amorphous Nb70Si30 oxynitride with 11% N by ML-r²SCAN+rVV10 (remark: a learned potential made the glass) -> formation energy -2.68 eV/atom
amorphous Na44.5Ga8.7In4.6O42.2 by ML-r²SCAN+rVV10 (remark: a learned potential made the glass) -> formation energy -1.83 eV/atom
amorphous Co62Hf16In14B8 by ML-r2SCAN meta-GGA (remark: a learned potential made the glass) -> formation energy 0.02 eV/atom
amorphous Si25.5Zr7.4Al2.5O54.2N10.3 by ML-r²SCAN+rVV10 (remark: a learned potential made the glass) -> formation energy -2.75 eV/atom